Estimates, from a fitted model

Table. ML-estimated electron affinity EA [electron volts].
indium chloride (InCl₃) | 4.3
zinc magnesium oxide (Zn₀.₆₆Mg₀.₃₄O) | 3.8
Cl₅CoH₃ | 4.1
Hf₀.₂Si₀.₈Cl₄ | 2.9
N₂Sn₁.₁₄Zn₀.₈₆ | 4.6
CsI0.99F0.01 | 0.70
Tl2S3 | 3.6
intermetallic CsCu | 1.7